Surrogate-model predictions

At the ML-predicted r2SCAN level, interstitial Sn diffusion in rhombohedral lanthanum aluminate [R3̄c, No. 167] (q = +4) shows a migration barrier of 2.3 eV.

At the estimated r2SCAN level, interstitial Fe diffusion in tetragonal tin monoxide [P4/nmm, No. 129] (q = +3) shows a migration barrier of 0.73 eV.

According to ML-predicted r2SCAN, Br migration by the interstitial mechanism in MgO [Fm-3m] (rock-salt, charge +3) has a migration barrier of 1.44 eV.

According to ML-estimated HSE06, vacancy-mediated Ti diffusion on the Si sublattice in 4H-silicon carbide [P6₃mc, No. 186] (q = -1) has a migration barrier of 4.24 eV.

According to ML-predicted HSE06, Pd migration by the interstitial mechanism in GaP [F-43m] (zinc-blende, charge 0) has a migration barrier of 0.5 eV.

According to ML-estimated r2SCAN, vacancy-mediated As diffusion on the Zn sublattice in zinc blende ZnTe [F4̄3m, No. 216] (q = +1) has a migration barrier of 1.93 eV.

At the ML-predicted r2SCAN level, vacancy-mediated B diffusion on the Al sublattice in fcc aluminum [Fm3̄m, No. 225] shows a migration barrier of 1.37 eV.

According to ML-predicted r2SCAN, interstitial N diffusion in garnet YAG [Ia3̄d, No. 230] (q = -3) has a migration barrier of 1.44 eV.

According to surrogate r2SCAN, interstitial P diffusion in zinc blende gallium antimonide [F4̄3m, No. 216] (q = +1) has a migration barrier of 0.48 eV.

At the ML-predicted r2SCAN level, Si migration by the interstitial mechanism in Ge [Fd-3m] (diamond-cubic, charge +2) shows a migration barrier of 1.1 eV.

At the ML-r2SCAN level, vacancy-mediated Br diffusion on the O sublattice in bixbyite scandium oxide [Ia3̄, No. 206] (q = +3) shows a migration barrier of 2.24 eV.

According to surrogate r2SCAN, Ta migration by the interstitial mechanism in ZrO2 [P42/nmc] (tetragonal, charge +5) has a migration barrier of 3.01 eV.

According to ML-r2SCAN, N migration by the interstitial mechanism in ZnO [P63mc] (wurtzite, charge -1) has a migration barrier of 1.35 eV.

According to surrogate r2SCAN, interstitial Au diffusion in ordered ferroelectric HZO [Pc, No. 7] (q = +2) has a migration barrier of 1.66 eV.

At the ML-estimated HSE06 level, Ta migration by the interstitial mechanism in Al2O3 [C2/m] (θ-phase, charge +1) shows a migration barrier of 1.08 eV.

At the estimated r2SCAN level, Cr migration by the interstitial mechanism in HfO2 [P21/c] (monoclinic, charge 0) shows a migration barrier of 2.56 eV.

According to ML-r2SCAN, interstitial Pt diffusion in bixbyite indium oxide [Ia3̄, No. 206] (q = 0) has a migration barrier of 1.47 eV.

According to ML-estimated HSE06, vacancy-mediated Te diffusion on the F sublattice in orthorhombic yttrium fluoride [Pnma, No. 62] (q = 0) has a migration barrier of 1.91 eV.

According to ML-HSE06, vacancy-mediated Ge diffusion on the Ca sublattice in fluorite-type calcium fluoride [Fm3̄m, No. 225] (q = 0) has a migration barrier of 1.95 eV.

At the ML-HSE06 level, vacancy-mediated La diffusion on the B sublattice in zinc blende boron arsenide [F4̄3m, No. 216] (q = -1) shows a migration barrier of 4 eV.

According to surrogate HSE06, Mo migration by the interstitial mechanism in WS2 [P63/mmc] (bulk 2H, charge +3) has a migration barrier of 1.49 eV.

According to surrogate r2SCAN, vacancy-mediated In diffusion on the Zn sublattice in zinc blende ZnSe [F4̄3m, No. 216] (q = -1) has a migration barrier of 1.49 eV.

According to ML-estimated r2SCAN, vacancy-mediated F diffusion on the Ta sublattice in bcc tantalum [Im3̄m, No. 229] has a migration barrier of 1.12 eV.

According to estimated r2SCAN, interstitial Ge diffusion in β-gallium oxide [C2/m, No. 12] (q = 0) has a migration barrier of 0.51 eV.